Estimated by a model fitted to DFT

With ML-predicted HSE06, we obtain for a complex of titanium at a hafnium site and a copper atom at an interstitial site in monoclinic HfO2 [P21/c] a binding energy (positive if they attract) (Ti_Hf(-2) + Cu_i(-1) → Ti_Hf–Cu_i(-3)) of -0.08 eV.
Calculations on a nearest-neighbor pair of a Li atom at an interstitial site and a V_O vacancy in alpha-Al2O3 [R-3c] with ML-predicted HSE06 yield a binding energy (positive if they attract) (Fermi level at mid-gap) of 1.02 eV.
Calculations on phosphorus on the silicon site paired with a sodium atom at an interstitial site in 4H-SiC [P63mc] with surrogate HSE06 (remark: shallow levels aren't counted) yield a E_C − ε(+2/0) of 0.4 eV.